Surrogate-model predictions

Crystal; System; Functional; Result
diamond cubic Si; interstitial cobalt atom next to an interstitial cobalt atom; ML-HSE06; binding energy (positive if they attract) (Fermi level at the conduction band's bottom) 0.52 eV
cassiterite (SnO₂); interstitial potassium atom next to magnesium substituting for tin; surrogate HSE06; binding energy (positive if they attract) (Mg_Sn(-1) + K_i(+1) → Mg_Sn–K_i(0)) 0.97 eV